ZnGeO3 in C2/c, N on O's site, in the growth that favours it most | ML-r²SCAN with HSE06 band edges (remark: further charges may be stable) | formation energy with Fermi level in mid gap 2.66 eV
AgCuHgSiSe4 in I-4, Al replacing Si | ML-r²SCAN with HSE06 band edges (remark: further charges may be stable) | transition level above valence band (0/-1) 0.03 eV
AgSbOSe in P4/nmm | ML-r2SCAN meta-GGA | static dielectric constant 140
TiNi on InGaAs2(001) | ML-r²SCAN with HSE06 band edges (remark: this method failed a lab check) | electron barrier -0.16 eV